NbTe2 contact on H-terminated diamond(110) | ML-r2SCAN with HSE06 band edges (remark: this method failed a lab check) | n-type Schottky barrier height 4.88 eV
Fm-3m CdO(100) on Pm-3m K3OI(100) | ML-r2SCAN+rVV10 with HSE06 band edges | hole barrier from CdO into K3OI -0.27 eV
K2O13W4 (Pc, monoclinic) | ML-r2SCAN meta-GGA | electron effective mass 1.41 m0
Al2O4Zn (Imma, orthorhombic), Al_Zn | ML-DD-RSH-CAM (remark: further charges may be stable) | (+1/0) CTL above the VBM 7.00 eV
Zr2FePtSb2 (I-42d), temperature: 300 | ML-r2SCAN meta-GGA | κL (avg., isotopically pure, 300 K, r2SCAN-BTE) 10.1 W m-1 K-1
CdGeN2 (I-42d, tetragonal), H_i | ML-r2SCAN with HSE06 band edges (remark: further charges may be stable) | (+1/0) CTL above the VBM 2.01 eV
Mn2STe7Zn6 (P2/c, monoclinic), Fe_Mn | ML-r2SCAN with HSE06 band edges (remark: further charges may be stable) | (0/-1) CTL above the VBM 1.65 eV
CrNi3Pt4(112) surface (I4/mmm, tetragonal) | ML-RPBE | adsorption energy of atomic chlorine at the GGA-RPBE level -1.12 eV
rhombohedral GeTe(11-20) contacted by ScB2(10-11) | ML-r2SCAN+rVV10 with HSE06 band edges (remark: this method failed a lab check) | n-type Schottky barrier height 0.54 eV
As2CrMgO7 (P-1, triclinic) | ML-r2SCAN+U | hole effective mass mh* 22.2 m0
CuSc(001) surface (Cmcm, orthorhombic) | ML-r2SCAN meta-GGA | surface energy 1.54 J m⁻²
amorphous Nb0.66Zr0.25Ti0.09O2.33 | ML-r2SCAN with HSE06's shift (remark: a learned potential made the glass; this method failed a lab check) | predicted Eg (Tauc) 4.20 eV
CdCN2(11-20)/Ba3V2O8(0001) junction | ML-r2SCAN+rVV10 (remark: this method failed a lab check) | work per unit area to separate the interface into two free surfaces 0.78 J m⁻²
Co2Ru5Sc3Ta4(10-14) surface (R-3, rhombohedral) | an ML model of the study of adsorption in HSE06 (starting from r2SCAN+rVV10's structures) | sulfur adsorption energy calculated with the HSE06 hybrid functional -3.35 eV
Au2BaLa(201) surface (P4/mmm, tetragonal) | ML-RPBE | adsorption energy of atomic chlorine at the GGA-RPBE level -2.49 eV
amorphous ZrTiYHfOxNy (Zr:Ti:Y:Hf = 46:21:21:12, O:N = 69:31) | ML-r2SCAN with HSE06's shift (remark: a learned potential made the glass; this method failed a lab check) | predicted Eg (Tauc) 3.34 eV
MgS0.125Se0.8125Te0.0625/AlAs0.125Sb0.875 on GaSb(001) | ML-HSE06+SOC (remark: this method failed a lab check) | hole barrier from MgS0.125Se0.8125Te0.0625 into AlAs0.125Sb0.875 -1.83 eV
orthorhombic Li4S4Sn, V_S[0], under sulfur-rich conditions | ML-r2SCAN meta-GGA | defect formation enthalpy ΔHf 1.72 eV
F6FeLiSr (P21/c, monoclinic) | ML-r2SCAN+U and HSE06 | low-frequency dielectric constant 8.2
amorphous Ge0.3Sb0.41S0.29 | ML-r2SCAN+rVV10 (remark: a learned potential made the glass) | Young's modulus 34.9 GPa
a-Ge0.8Be0.2O1.8 on top of GaAs | ML-r2SCAN with hybrid band edges (remark: a learned potential made the glass; this method failed a lab check) | ΔEc (Ge0.8Be0.2O1.8 relative to GaAs) 1.03 eV
FeSe2(010) contacted by VN(100), lattice match 3 | ML-r2SCAN+rVV10 with HSE06 band edges (remark: this method failed a lab check) | n-type Schottky barrier height 1.06 eV
B20Mn2ScTa3 (P-6m2, hexagonal) | ML-r2SCAN meta-GGA | G 202 GPa
nickel containing dissolved indium at 500 kelvin | ML-r2SCAN meta-GGA | GB segregation free energy -0.74 eV